ML estimates for possibly hypothetical materials (not calculations)

| Formula | Symmetry | Method | Interband contribution to ε<sub>2</sub> at 1.5 eV |
|---|---|---|---|
| tetragonal AuGa<sub>4</sub>Zn<sub>3</sub>Al<sub>4</sub>Sc | P-4m2 | ML-r2SCAN | 40.2 |